Estimates for ideal, clean interfaces

Q: What does surrogate r2SCAN+rVV10 give for cubic ScAl3(100) with a rhombohedral Pt2Te3(0001) overlayer?
A: The ideal work of separation is 1.1 J m-2.

Task: estimate the surrogate r2SCAN+rVV10 result for the La(111)/Ni2Si(101) (Co2Si structure) interface (remark: this method has passed no lab check, and failed one on pairs that react).
Answer: ideal work of separation 3.2 J m-2

Task: estimate the surrogate r2SCAN+rVV10 result for tetragonal Ba2SnO4(001) with an orthorhombic LaAsTe(100) overlayer.
Answer: ideal work of separation 1 J m-2

Q: What does surrogate r2SCAN+rVV10 give for R32 Ni3Se2(01-12) on Fd-3m Lu2Ti2O7(110) (remark: this method failed a lab check: work of separation)?
A: The ideal work of separation is 0.4 J m-2.